Learned estimates of DFT results (not calculations).

Formula  Space group  Functional  αel [Å³ per formula unit]
monoclinic CuCrP2S6  C2, #5  ML-r2SCAN+rVV10 and PBEsol+U  35
triclinic Mn2YSb3Se8  P-1, #2  ML-r2SCAN and HSE06  65
trigonal BCrTeO6  P-31c, #163  ML-r2SCAN+U and HSE06  11
rhombohedral Sr6InFe(BO3)6  R-3, #148  ML-r2SCAN+U and HSE06  37
Sr2Cu5F14  C2/c  ML-hybrid DFT (HSE06)  19
GeB2S4O16  P-1  ML-hybrid DFT (HSE06)  22
tetragonal Sr4Bi2Te  I-42d, #122  ML-hybrid DFT (HSE06)  44
tetragonal InSnTaO6  P4_2nm, #102  ML-DFT (r2SCAN)  14
orthorhombic SrSi2O5  Cmce, #64  ML-hybrid DFT (HSE06)  8
tetragonal Mn4BeCrMoO10  P4_2nm, #102  ML-hybrid DFT (HSE06)  26
TaCoSN  P1  ML-DFT (r2SCAN)  13
cubic LiFeRh4O8  F-43m, #216  ML-DFT (r2SCAN)  25
monoclinic Al2Se2S  P2_1, #4  ML-hybrid DFT (HSE06)  16
monoclinic Fr2MoF6  C2/m, #12  ML-hybrid DFT (HSE06)  13
monoclinic Ba2NiTeO6  C2/m, #12  ML-hybrid DFT (HSE06)  16
trigonal Al2Ta6O11  P-3m1, #164  ML-hybrid DFT (HSE06)  34